Estimates for ideal, clean interfaces

Calculations on cubic CoSi(100)/hexagonal AuSn(0001) with estimated r2SCAN+rVV10 yield a work of interfacial separation of 2.35 J/m². With estimated r2SCAN+rVV10, we obtain for cubic ZrIr₃(100)/hexagonal MnSb(10-10) a work of interfacial separation of 3.73 J/m².